Task: estimate the ML-r²SCAN+rVV10 result for an Ir(100) contact to ML α-In2Se3 (tetrahedral In down).
Answer: unrelaxed W_sep 2.9 J/m^2